Approximate values: calculated results with some random noise added.

Note on the Si₀.₅Ge₀.₅/Ge(001) heterojunction with an interfacial Ge or Si atom replaced by As (areal density 1.55 × 10¹⁴ cm⁻²) (remark: the alloy is an ordered stand-in): energy difference ΔE (Ge site in the bulk-like region of Si₀.₅Ge₀.₅ minus main interfacial site) with approximate HSE is about -0.11 eV.
With approximate HSE, the (0/+) level relative to the valence band maximum for As_N in GaN is 0.01 eV.
For the barrier height ΦBp of NbN on top of ZnSe(110) (remark: this method failed a lab check: a barrier's change between two contacts on one III–V crystal; this method failed a lab check: a barrier's change between two nitrides or other such compounds on Si or Ge), approximate r2SCAN with HSE06 band edges yields 1.1 eV.
Property: electron SBH shift; system: Ga substituting for Si in atomic layer 1 (site 1, coordinated by 3 Ti, 2 Ge and 1 Si) in sample 3 of an amorphous Ti₀.₆₂(Si,Ge)0.38 contact on Si₀.₅Ge₀.₅; approximate HSE06 + SOC value: -0.03 eV.
For MoTeSe on PtSe2, the band offset CBM(MoTeSe) − CBM(PtSe₂) expected from approximate r2SCAN+rVV10 with HSE06 band edges is 0.03 eV.
Turning to the Hᵢ–Hᵢ pair in alpha-quartz GeO₂ (P3₁21, #152), the approximate HSE (0/2+) level relative to the valence band maximum amounts to 3.71 eV.
System: La on Zr's site next to N on O's site in monoclinic ZrO2 (P21/c) (remark: the host may rearrange around La_Zr–N_O(+6); La_Zr–N_O(+6) may not be converged; the host may rearrange around La_Zr–N_O(+5); La_Zr–N_O(+5) may not be converged); functional: approximate r²SCAN; (5+/6+) level relative to the valence band maximum: about -0.60 eV.
The approximate r²SCAN result for the upper-bound estimate of the three-dimensional migration energy barrier of Hf migration by the interstitial mechanism in BeO (P63mc, wurtzite, charge +4) is about 2.2 eV.
We consider diffusion of the Ga_Si-V_Si complex in 4H-SiC (doubly negative, unpaired electrons: 3) (remark: The lowest form has the vacancy as far from the guest as the definition allows, so they may repel, and be kept together only by the definition; At the lowest form or the saddle a carrier is only weakly bound, and spreads over much of the supercell; If the spin changes on the way, to 1 unpaired electrons, the barrier in r2SCAN could be as low as 3.64 eV; If the spin changes on the way, to 1 unpaired electrons, the barrier in HSE06 could be as low as 3.52 eV), for which the approximate r²SCAN upper-bound estimate of the three-dimensional migration energy barrier is about 4.68 eV.
The approximate r2SCAN+rVV10 with HSE06 band edges result for the barrier height ΦBp of CrO₂(101) deposited on BeO(101̄0) (remark: this method failed a lab check: a barrier's change between two metals on one substrate) is about 1.6 eV.
We consider diffusion of interstitial vanadium in α-quartz SiO₂ (doubly positive, unpaired electrons: 3), for which the approximate r²SCAN migration energy barrier along the [0 0 1] direction is 0.02 eV.
